ML estimates for known or invented materials (not first-principles results)

## Ti3H5N7O7 (space group P1)
ML-r2SCAN+rVV10 shifted to the HSE06 gap results
birefringence at 589 nm: 0.32

## MoSiO5 (space group I4mm)
ML-r2SCAN+rVV10 shifted to the HSE06 gap results
birefringence at 589 nm: 0.128

## SrCuScTe2Se (space group Cmcm)
ML-r2SCAN+rVV10 shifted to the HSE06 gap results
birefringence at 589 nm: 0.28

## K2USi5Ge3S9 (space group C2/m)
ML-r2SCAN+rVV10 shifted to the HSE06 gap results
birefringence at 589 nm: 0.32